compound	symmetry	system	functional	remark	result
CrNi2O6Sb (22-1) surface	No. 15	from the bulk band edges	ML-HSE06	-	ionization potential (IP) 7.33 eV
amorphous Hf49Ca28Se23 oxide	-	-	ML-r2SCAN	a learned potential made the glass	static dielectric constant 14.5
InAs0.875P0.125/In0.5625Al0.4375As heterojunction (substrate: In0.75Al0.25As(001))	-	-	ML-HSE06 with spin–orbit coupling	this method failed a lab check	Ev(InAs0.875P0.125) - Ev(In0.5625Al0.4375As) 0.20 eV
Pt8Cu3Ge5	R-3m	-	ML-r2SCAN+rVV10	-	predicted band gap Eg 0.00 eV